These notes report only estimates from a machine-learned model of what the named methods would give, not calculations or measurements. Some random noise has been added.

In this work, the solute segregation energy (energy with the dopant at its preferred interface site less that with it in the semiconductor) for W at an interstitial site sitting between the GdSi film and the SiGe(001) surface (remark: an idealized interface) at the estimated DFT-r2SCAN level is about -3.86 eV.
At the estimated DFT-r2SCAN level, the segregation energy (energy change on moving the dopant from inside the semiconductor to its most stable interface site) for the ScCu (relaxed from COD 1523972)/Si(001) heterointerface hosting substitutional P (remark: an idealized interface) is -0.7 eV.
This section concerns the H interstitial sitting between the a-Al₀.₅Ca₀.₅O₀.₉₁N₀.₂₃ film and the Si₃Ge(001) surface (remark: an idealized interface; a learned potential made the glass), whose interface segregation energy (lowest-energy interface site minus semiconductor bulk site) in estimated DFT-r2SCAN is -0.55 eV.
The estimated DFT-r2SCAN number for the segregation energy (minimum dopant energy over interface sites minus its energy within the semiconductor) of Na on Si(110) with the Al-on-Si substitution at the interface (remark: an idealized interface) is about -0.59 eV.
When one Ti atom in an interstitial position at the interface of Co (hcp) on Ge(110) (remark: an idealized interface) is treated with estimated DFT-r2SCAN, the best-site segregation energy (interface minus semiconductor interior) is -3.26 eV.
In this work, the minimum segregation energy (interface minus semiconductor interior, at the most favourable site) for the Sn-on-Ge substitution at the junction of Pd (fcc) and Ge(001) (remark: an idealized interface) at the estimated DFT-r2SCAN level is -0.7 eV.
Using estimated DFT-r2SCAN, we find that the dopant segregation energy (positive if the dopant prefers the semiconductor interior to every interface site) for an interface between Cd and SiGe(110) containing the Mo_i defect (remark: an idealized interface) is about -1.02 eV.
Entry for an interface between Pd₃Sn (relaxed from COD 9004160) and SiGe(001) containing Ag at an interstitial site (remark: an idealized interface): estimated DFT-r2SCAN interface segregation energy (referenced to the dopant inside the semiconductor, negative if the best interface site attracts it) = about -1.3 eV.
The short answer is that the estimated DFT-r2SCAN bulk-to-interface transfer energy (dopant energy at the best interface site minus that in the semiconductor) for an interface between Ru₂Si and Ge(110) containing Te on the Ge sublattice (remark: an idealized interface) is about -2.3 eV.
Going by estimated DFT-r2SCAN, the interface segregation energy (lowest-energy interface site minus semiconductor bulk site) for a-ScTaO₄ on Si(001) with an interstitial Nb atom at the interface (remark: an idealized interface; a learned potential made the glass) should be about 0.0 eV.
The value we adopt for the estimated DFT-r2SCAN segregation energy (final minus initial energy as the dopant leaves the semiconductor interior for the best interface site) of interstitial Li at the interface of Ge(001) with an overlayer of a-La₀.₆Al₀.₄O₁.₅ (remark: an idealized interface; a learned potential made the glass) is about -2.4 eV.
Estimated DFT-r2SCAN predicts the best-site segregation energy (interface minus semiconductor interior) for Bi substituting for Si where Pb (fcc) meets SiGe(110) (remark: an idealized interface) to be about -2.1 eV.
We report the estimated DFT-r2SCAN segregation energy for one Ga atom in place of a host Ge atom where NbSi₂ (CrSi2 type) meets Ge(110) (remark: an idealized interface) as about 0.1 eV.
